{"formula": "PbI2 (0001) [4H polytype]/SrGd2O4 (001) interface", "xc": "ML-r2SCAN+rVV10 with HSE06 band edges", "remark": "4f levels left out", "valence-band offset (film minus the substrate) [eV]": -0.3}
{"formula": "Hf3Bi8Te(10-1) surface", "sg": "C2/m, monoclinic", "xc": "ML-r2SCAN+rVV10", "workfunction [eV]": 4.2}